Neural-network predictions for real and hypothetical materials (not calculations).

Calculations on cubic Sc3GaO (#221) with ML-r2SCAN meta-GGA yield an intraband plasma frequency of 3.71 eV.
Calculations on tetragonal Ca2Pt5P2 (#123) with ML-r2SCAN meta-GGA yield an intraband plasma frequency of 3.37 eV.
With ML-r2SCAN meta-GGA, we obtain for Pt12GaY3 (P4/mmm) an intraband plasma frequency of 3.69 eV.
Calculations on hexagonal Y3In22Cu20Au (#189) with ML-r2SCAN meta-GGA yield an intraband plasma frequency of 4.28 eV.